# Machine-learning estimates for known or invented materials (not simulated directly)

ML-DFT (r2SCAN) predicts that TiRh4Zn (F-43m) has a plasma frequency of 4.52 eV.
ML-HSE06 + SOC predicts that the In0.25Al0.125Ga0.625As–Al0.3125In0.6875As heterointerface on a (001) InP substrate (remark: this method failed a lab check) has an electron barrier from the first layer into the second of 0.06 eV.
ML-r2SCAN+rVV10 predicts that 83.5B2O3·16.5WO3 glass (remark: a learned potential made the glass) has a Young's modulus of 32.9 GPa.
ML-r2SCAN+rVV10 predicts that Cu3Au(111) on Ti2N(111) (remark: this method failed a lab check) has a work of separation of 2.71 J/m².
ML-r2SCAN with hybrid band edges gives a-PbBaO3 deposited on GaN (remark: a learned potential made the glass; this method failed a lab check) an electron barrier of 0.24 eV.
ML-r2SCAN+rVV10 predicts that CoAl(110) on β-gallia-type Ga2O3(010) (remark: this method failed a lab check) has a work of separation of 2.30 J/m².
ML-DFT (r2SCAN) gives Rb2ZrO3 (C2/c) (300 K) an isotopically pure lattice thermal conductivity of 1.58 W/(m K).
ML-r2SCAN+rVV10 with HSE06 band edges predicts that MgO(100) [Fm-3m] on CaPtO3(110) [Cmcm] has a valence offset (film less substrate) of -0.84 eV.
ML-hybrid DFT (HSE06) gives N on O's site in BaHf(PO4)2 (C2/m) (remark: further charges may be stable) a transition level above valence band (0/-1) of 2.50 eV.
ML-DFT (r2SCAN) predicts that the (0001) surface plane of NaTmF4 (P3) has a surface energy of 0.60 J/m2.
ML-G0W0 with spin-orbit coupling gives Ge3F8 (P21/c) an estimated band gap of 7.63 eV.
ML-DFT (r2SCAN) gives the (100) surface plane of PtCuAu6 (P4/mmm) a work function of 5.09 eV.
ML-DFT (r2SCAN) gives an amorphous SiO2/HfO2 gate stack with 50% Mo–50% Pm oxide dipole layer (remark: a learned potential made the glass; this method failed a lab check; the HfO2 is largely crystalline) a threshold shift of -0.354 V.
ML-r2SCAN+rVV10 with HSE06 band edges gives Pm-3m TlCl(110) on P63/mmc LiNbO2(0001) a valence offset (film less substrate) of -2.37 eV.
ML-DFT (PBEsol) predicts that MgZn2Al2Ge2 (P-3m1) has a phonon-limited resistivity at 300 K of 18.6 μΩ cm.
ML-DFT (r2SCAN) predicts that Sc6In6C3N8 (P1) has a shear modulus of 62 GPa.
ML-HSE06 + SOC gives the Ga0.75Al0.25N–Mg0.125Cd0.125Zn0.75O heterointerface on a (0001) ZnO substrate (remark: this method failed a lab check) a hole barrier from the first layer into the second of -0.10 eV.
ML-r2SCAN+rVV10 predicts that K2UIn4SnSe10 (P1) has a mean electron effective mass of 10.3 m_e.
ML-r2SCAN+rVV10 gives the (001) surface plane of ZrBi3 (P21/m) a surface energy of 0.34 J/m2.
ML-r2SCAN+rVV10 gives the (110) surface of Rb2ZnTe2 (Ibam) an ionization energy of 3.31 eV.
ML-DFT (r2SCAN) gives YHfNbO6 (P2/c) an estimated band gap of 4.09 eV.
ML-r2SCAN+D3 predicts that Si4Sb7Se72S17 glass (remark: a learned potential made the glass) has a formation energy of 0.00 eV/atom.
ML-DFT (r2SCAN) gives NdP5O14 (P21/c) (remark: 4f levels left out) an estimated band gap of 6.41 eV.
ML-r2SCAN+rVV10 gives 64SnO2-36MgO glass (mol%) (remark: a learned potential made the glass) a density of 5.68 g/cm³.
ML-r2SCAN+rVV10 predicts that Al2O3(100) [C2/m] on GaSb(100) [F-43m] (remark: this method failed a lab check) has a work of separation of 0.39 J/m².
an ML model of a learned potential gives amorphous Ga29Si5Te66 a density of 5.06 g/cm³.
ML-DFT (r2SCAN) gives RbBH4 (F-43m) a mean electron effective mass of 0.74 m_e.
ML-r2SCAN with HSE06 band edges predicts that F_Se in Ga2GeSe (I-42d) (remark: further charges may be stable) has a transition level above valence band (0/-1) of 0.82 eV.
ML-r2SCAN with HSE06 band edges predicts that Cr_i in CrGeTeO8 (C2221) (at the chemical potential limit most favorable to the defect) (remark: further charges may be stable) has a formation energy with Fermi level in mid gap of 2.20 eV.
ML-DFT (r2SCAN) predicts that the (11-22) surface plane of La2V3Ru (P63/mmc) has a work function of 2.95 eV.
ML-r2SCAN+rVV10 with HSE06 band edges gives Fm-3m SrO(100) on Fddd RuAl2(001) a valence offset (film less substrate) of -3.46 eV.
ML-r2SCAN+rVV10 predicts that La(111) on BaO(001) (remark: this method failed a lab check) has a work of separation of 1.00 J/m².